These calculated values have been blurred a little, so none is exact

Calculations on Sr substituting for Hf with the N_O substitutional defect as its nearest neighbour in monoclinic HfO2 (space group P21/c) with approximate HSE06 yield a transition level above valence band (-1/-3) of 2.1 eV.